Properties predicted by machine learning for real and hypothetical materials.

formula & space group & system & method & remark & result \\
\hline
(100) Sr$_{2}$Ru$_{6}$O$_{13}$ surface & C2/m & from the bulk band edges & ML-r2SCAN+U & - & ionization energy 2.95 eV \\
Cs$_{2}$ThW$_{3}$O$_{12}$ & R$\bar{3}$m & - & ML-r2SCANh & without LO-TO splitting & highest phonon wavenumber at q = 0 (without LO–TO splitting) 956 1/cm \\